ML estimates for known or invented materials (not first-principles results):

ML-r2SCAN gives Nb2Y2Si3Ge2 (space group No. 216) (remark: without LO-TO splitting) a top zone-centre optical mode of 376 cm^-1. ML-r2SCAN predicts that NdO3 (space group No. 63) (remark: without LO-TO splitting) has a top zone-centre optical mode of 1156 cm^-1. ML-r2SCAN gives LiTi2FeMg2 (space group P42/mnm) (remark: without LO-TO splitting) a top zone-centre optical mode of 394 cm^-1. ML-r2SCAN predicts that NbLiSr3GeO8 (space group No. 167) (remark: without LO-TO splitting) has a top zone-centre optical mode of 802 cm^-1. ML-r2SCAN predicts that HfY3SrN5 (space group No. 156) (remark: without LO-TO splitting) has a top zone-centre optical mode of 644 cm^-1. ML-r²SCAN+U+rVV10 gives WAs6ICl6 (space group P-1) (remark: without LO-TO splitting) a top zone-centre optical mode of 351 cm^-1. ML-r2SCAN gives Sn3AlSr3 (space group No. 12) (remark: without LO-TO splitting) a top zone-centre optical mode of 254 cm^-1. ML-r²SCANh predicts that In2CaO4 (space group No. 62) (remark: without LO-TO splitting) has a top zone-centre optical mode of 651 cm^-1. ML-r²SCAN+rVV10 gives LuSrSbTe (space group No. 160) (remark: without LO-TO splitting) a top zone-centre optical mode of 156 cm^-1. ML-r2SCAN predicts that GaCa7H28Br21N8 (space group No. 4) (remark: without LO-TO splitting) has a top zone-centre optical mode of 3696 cm^-1. ML-r²SCAN+U gives VGd2O5 (space group No. 11) (remark: without LO-TO splitting) a top zone-centre optical mode of 844 cm^-1. ML-r²SCAN+rVV10 predicts that C8H9F8N4NiSb (space group No. 129) (remark: without LO-TO splitting) has a top zone-centre optical mode of 3423 cm^-1. ML-r2SCAN gives IrCs3H6 (space group No. 225) (remark: without LO-TO splitting) a top zone-centre optical mode of 1995 cm^-1. ML-r²SCAN+U predicts that eight-layer shifted hexagonal perovskite Nb6CoBa8O24 (remark: without LO-TO splitting) has a top zone-centre optical mode of 837 cm^-1. ML-r2SCAN predicts that Co4Li10O9 (space group No. 137) (remark: without LO-TO splitting) has a top zone-centre optical mode of 721 cm^-1. ML-r²SCAN+U gives Mn2CoP3O12 (space group No. 15) (remark: without LO-TO splitting) a top zone-centre optical mode of 1196 cm^-1. ML-r2SCAN gives GaSF (space group P4/nmm) (remark: without LO-TO splitting) a top zone-centre optical mode of 509 cm^-1. ML-r²SCAN+rVV10 predicts that Sn6Cs9I10Br5Cl6 (space group No. 139) (remark: without LO-TO splitting) has a top zone-centre optical mode of 194 cm^-1. ML-r2SCAN gives AlYCaSiO6 (space group No. 2) (remark: without LO-TO splitting) a top zone-centre optical mode of 917 cm^-1. ML-r2SCAN predicts that In8IrLa2 (space group No. 123) (remark: without LO-TO splitting) has a top zone-centre optical mode of 171 cm^-1. ML-r2SCAN gives W3TiN6 (space group No. 193) (remark: without LO-TO splitting) a top zone-centre optical mode of 770 cm^-1. ML-r²SCAN+U predicts that CoV2O6 (space group P21/c) (remark: without LO-TO splitting) has a top zone-centre optical mode of 889 cm^-1. ML-r²SCANh gives Li7BiTe6 (space group R3) (remark: without LO-TO splitting) a top zone-centre optical mode of 333 cm^-1. ML-r2SCAN predicts that Li2KRbS2 (space group No. 99) (remark: without LO-TO splitting) has a top zone-centre optical mode of 380 cm^-1. ML-r2SCAN gives ZnCs4O3 (space group No. 9) (remark: without LO-TO splitting) a top zone-centre optical mode of 541 cm^-1. ML-r2SCAN gives AgNb3VS8 (space group C2) (remark: without LO-TO splitting) a top zone-centre optical mode of 405 cm^-1. ML-r2SCAN gives GaCsPo2 (space group No. 2) (remark: without LO-TO splitting) a top zone-centre optical mode of 212 cm^-1. ML-r2SCAN gives CaKB3O6 (space group No. 2) (remark: without LO-TO splitting) a top zone-centre optical mode of 1538 cm^-1. ML-r²SCAN+rVV10 gives InLiS2 (space group No. 121) (remark: without LO-TO splitting) a top zone-centre optical mode of 381 cm^-1. ML-r²SCANh predicts that La2O3 (space group No. 62) (remark: without LO-TO splitting) has a top zone-centre optical mode of 547 cm^-1. ML-r2SCAN predicts that YSrBaSbO6 (space group No. 216) (remark: without LO-TO splitting) has a top zone-centre optical mode of 788 cm^-1. ML-HSEsol gives Mg2Hg2SSe3 (space group C2) (remark: without LO-TO splitting) a top zone-centre optical mode of 331 cm^-1.